ML-r2SCAN+rVV10 with HSE06 band edges predicts that the Al (111)/rhombohedral perovskite-type LaAlO3 (10−10) interface has a Schottky barrier to the conduction band of 1.26 eV. ML-r2SCAN+rVV10 gives a-La-Se-Al (28 at.% Se and 5 at.% Al, balance La) (remark: a learned potential made the glass) a per-atom formation energy of -1.03 eV/atom.